Properties predicted by machine learning (not simulated directly)

ML-r2SCAN meta-GGA predicts that KS2 (I-42d) (at 300 K) has a Γ_4ph as a percentage of Γ_total for heat-carrying phonons of 14.5.

ML-r2SCAN+U gives BBiO10P2Sn2 (P2_1/m, monoclinic) (at 300 kelvin) a Γ_4ph as a percentage of Γ_total for heat-carrying phonons of 17.6.

ML-r2SCAN+rVV10 gives HgAl2Te4 (mercury aluminum telluride) (I-4, tetragonal) (at 300 kelvin) a Γ_4ph as a percentage of Γ_total for heat-carrying phonons of 13.5.

ML-r2SCAN+rVV10 predicts that BaCaPb8S10 (barium calcium lead sulfide) (Immm, orthorhombic) (at 300 kelvin) has a Γ_4ph as a percentage of Γ_total for heat-carrying phonons of 17.9.

ML-r2SCAN meta-GGA predicts that Ga2GeO5 (C2/c, monoclinic) (at 300 kelvin) has a Γ_4ph as a percentage of Γ_total for heat-carrying phonons of 6.4.

ML-r2SCAN meta-GGA gives AsRhS (P2_13, cubic) (at 300 kelvin) a Γ_4ph as a percentage of Γ_total for heat-carrying phonons of 2.21.

ML-r2SCAN+U gives AsNaNiO4 (R-3, rhombohedral) (at 300 kelvin) a Γ_4ph as a percentage of Γ_total for heat-carrying phonons of 23.9.

ML-r2SCAN+rVV10 gives ZnB2Te4 (I-4) (at 300 K) a Γ_4ph as a percentage of Γ_total for heat-carrying phonons of 4.83.

ML-r2SCAN meta-GGA predicts that LiIrS2 (I4/m) (at 300 K) has a Γ_4ph as a percentage of Γ_total for heat-carrying phonons of 8.1.

ML-r2SCAN+U predicts that Cs2LiMnO4 (cesium lithium manganese oxide) (Cmc2_1, orthorhombic) (at 300 kelvin) has a Γ_4ph as a percentage of Γ_total for heat-carrying phonons of 17.2.

ML-r2SCAN meta-GGA predicts that Ba5BrNb3O12 (P6_3/m, hexagonal) (at 300 kelvin) has a Γ_4ph as a percentage of Γ_total for heat-carrying phonons of 13.5.

ML-r2SCAN+rVV10 gives LiPS2Se (Immm, orthorhombic) (at 300 kelvin) a Γ_4ph as a percentage of Γ_total for heat-carrying phonons of 18.6.

ML-r2SCAN meta-GGA predicts that Cd2Mg2Se3Te (C2, monoclinic) (at 300 kelvin) has a Γ_4ph as a percentage of Γ_total for heat-carrying phonons of 17.7.

ML-r2SCAN meta-GGA gives LiYP4O12 (C2/c) (at 300 K) a Γ_4ph as a percentage of Γ_total for heat-carrying phonons of 12.9.

ML-r2SCAN meta-GGA gives DyO6SbSr2 (Ibam, orthorhombic) (at 300 kelvin) a Γ_4ph as a percentage of Γ_total for heat-carrying phonons of 20.4.

ML-r2SCAN meta-GGA gives Ni2O2Ra2SSe (C2/m, monoclinic) (at 300 kelvin) a Γ_4ph as a percentage of Γ_total for heat-carrying phonons of 12.9.